Estimates, from a fitted model

compound | ML-estimated direct band gap [eV]
La2HgTe4 | 0.89
Si₀.₉₅Sn₀.₀₅ | 1.63
InSe0.05S0.95 | 2.31
YSnTe3 | 0.88
Sr₀.₉₂Zn₀.₀₈N₂ | 1.62
Al₂NiS₄ | 1.82
AlP₀.₉₈₇Bi₀.₀₁₃ | 2.74
GeS0.11Se0.89 | 1.25
GeLa₃NaS₇ | 3.00
Fe₁.₇Sc₀.₃O₃ | 2.21
KSe | 2.24
SbNO | 3.03
LaMoN₃ (R3c, rhombohedral) | 1.90
NaC₀.₉₄O₀.₀₆N (Pmmn, orthorhombic) | 5.84
YAgSe₂ | 2.05
Zn0.9215Cd0.0485S2 | 3.00
CaCl₄Zn | 6.91
EuSi₆N₉ | 2.90
YAs3O9 | 5.59
Li4.94Ag0.06OsO6 | 0.75
Rb3Bi2F9 | 6.07
Hf₀.₆₈Ta₀.₃₂N₀.₅O₁.₅ | 3.07
Pb0.8Sr0.2Ti0.995Mn0.005O3 | 3.22